{"compound": "orthorhombic AlLaMgTe₄", "space_group": "Pnma, #62", "method": "ML-r2SCAN", "electronic permittivity by r2SCAN": 7.33}
{"compound": "monoclinic Ba₂In₂MnNiO₈", "space_group": "P2₁, #4", "method": "ML-HSE06", "electronic permittivity": 4.63}
{"compound": "monoclinic Ni₃(TiO₄)₂·8H₂O", "space_group": "C2/m, #12", "method": "ML-HSE06", "electronic permittivity": 2.99}
{"compound": "orthorhombic Ba₆F₂O₁₂PtTe₂", "space_group": "Cmce, #64", "method": "ML-r2SCAN and HSE06", "electronic permittivity": 3.51}
{"compound": "Mg3NiSO3", "space_group": "P4/nmm", "method": "ML-r2SCAN", "electronic permittivity by r2SCAN": 4.68}
{"compound": "rhombohedral As₆FeO₂₄Sb₃", "space_group": "R3, #146", "method": "ML-HSE06", "electronic permittivity": 3.05}
{"compound": "KAlSiO4", "space_group": "P31c", "method": "ML-r2SCAN", "electronic permittivity by r2SCAN": 2.32}
{"compound": "monoclinic B₄CdGa₄MnS₁₆Zn₂", "space_group": "C2, #5", "method": "ML-HSE06, on the structure from r2SCAN", "electronic permittivity in HSE06": 5.44}